# Estimates from a network trained on simulations for materials that may not exist (not simulated directly)

When Au2TiAl (space group Fm-3m) is calculated with ML-r2SCAN, the shear modulus is 25.5 GPa.

We ran ML-HSE06 on the point defect Va_Ag in tetragonal silver bismuth selenide (space group I4̄2d) (remark: further charges may be stable) and found that its transition level above valence band (0/-1) is 0.03 eV.